Surrogate-model predictions

Compound  Space group  Case  Theory  Remark  Ε(+8/+6) above the valence band maximum [eV]
hexagonal La2O3  P-3m1  substitutional N on the O site directly beside C at a site normally held by La  ML-HSE06  shallow levels aren't counted  0.41